According to ML-HSE06, a neutral O-site vacancy in SiO$_2$ [Pn$\bar{3}$m] (under oxygen-rich conditions) has a formation energy E$_f$ of 5.65 eV. According to ML-r2SCAN+rVV10 with HSE06 band edges, the Ta$_2$Te$_3$ (20$\bar{1}$)/monoclinic HfO$_2$ (10$\bar{1}$) interface (remark: this method failed a lab check) has an n-type Schottky barrier height of 3.29 eV. At the ML-HSE06 with spin–orbit coupling level, the In$_{0.125}$Al$_{0.1875}$Ga$_{0.6875}$Sb/Ga$_{0.125}$In$_{0.875}$As heterojunction on a (110) In$_{0.0625}$Al$_{0.9375}$Sb substrate (remark: this method failed a lab check) shows a CBO (In$_{0.875}$Ga$_{0.125}$As − In$_{0.125}$Al$_{0.1875}$Ga$_{0.6875}$Sb) of -1.10 eV. According to ML-r2SCAN+rVV10, a dilute Sc solute in Sb [R-3m] has a solution energy referenced to the solute's elemental chemical potential of -0.68 eV. According to ML-r2SCAN, a neutral Ba-site vacancy in Ba$_4$Ga$_3$In [Pmm2] (under barium-rich conditions) has a formation energy E$_f$ of 1.83 eV. According to ML-r2SCAN, SrNb$_3$Ag$_3$Pt$_9$ [P4/mmm] has a ħω_p of 3.86 eV. According to ML-r2SCAN, the (100) surface of BiScO2 [Fmm2] has a WF of 3.78 eV. At the ML-HSE06 with spin–orbit coupling level, the MgTe$_{0.4375}$S$_{0.5625}$/Zn$_{0.625}$Cd$_{0.3125}$Mg$_{0.0625}$Se heterojunction on a (001) Zn$_{0.625}$Cd$_{0.375}$Se substrate (remark: this method failed a lab check) shows a VBO (MgS$_{0.5625}$Te$_{0.4375}$ − Zn$_{0.625}$Cd$_{0.3125}$Mg$_{0.0625}$Se) of 0.18 eV. According to ML-r2SCAN+rVV10, NiAl (110)/1L-WS$_2$ has a work of separation without relaxation of 0.58 J m⁻². At the ML-r2SCAN level, the (101) surface of SrGd2CaO5 [I4/mcm] shows a surface energy γ of 1.02 J m⁻². According to ML-r2SCAN, Cr3Ca on amorphous HfO2 (remark: a learned potential made the glass) has an ideal work of separation with unrelaxed surfaces of 2.87 J m⁻². At the ML-r2SCAN level, amorphous Y46Ta22Sb18Al14 oxide (remark: a learned potential made the glass) shows a ΔE$_{form}$ of -3.12 eV atom⁻¹. At the ML-r2SCAN+U level, Bi$_2$InGaO$_6$ [P2$_1$/c] (remark: without LO-TO splitting) shows an ω$_{max}$(Γ) of 610 cm⁻¹. At the ML-r2SCAN level, a neutral As-site vacancy in BaCu$_3$As$_2$ [C2/m] (under arsenic-rich conditions) shows a formation energy E$_f$ of 1.78 eV. At the ML-r2SCAN with hybrid band edges level, a Ga$_2$AsP channel with an a-B$_{0.8}$Ta$_{0.2}$S$_{1.7}$ dielectric (remark: a learned potential made the glass; this method failed a lab check) shows a CBO (B$_{0.8}$Ta$_{0.2}$S$_{1.7}$ − Ga$_2$AsP) of 1.30 eV. At the ML-r2SCAN level, the (001) facet of Sc$_2$TaBC$_3$ [P4/mmm] shows a surface energy γ of 1.64 J m⁻². At the ML-r2SCAN level, MgIn2Sb2 [P4/nmm] shows an E$_f$ of -0.11 eV atom⁻¹. At the ML-r2SCAN+rVV10 level, the interface between Li (110) and W$_2$C (111) (remark: this method failed a lab check) shows an interfacial cleavage energy of 2.49 J m⁻². According to ML-r2SCAN, Sn as a dilute alloying solute in La [P6$_3$/mmc] has a solution energy referenced to the solute's elemental chemical potential of -1.78 eV. According to ML-r2SCAN, MgIrGe$_2$ [Cmcm] has a predicted band gap of 0.00 eV. According to ML-r2SCAN+rVV10 with HSE06 band edges, Fm-3m Rb2PtCl6(110) on Pm-3m ScF3(110) has a VBO (Rb$_2$PtCl$_6$ − ScF$_3$) of 3.60 eV. According to ML-r2SCAN, quasi-harmonic to first order, Nb$_{12}$InPbSi$_4$N$_6$ [P$\bar{6}$] has a mean linear thermal expansion coefficient at 300 K from r2SCAN of 7.2 ppm/°C. According to ML-r2SCAN+rVV10, the (01$\bar{1}$2) facet of V$_5$Fe [P$\bar{3}$m1] has a WF of 4.36 eV. At the ML-PBEsol level, KNiO$_2$ [C2/m] shows an E$_f$ of -1.17 eV atom⁻¹.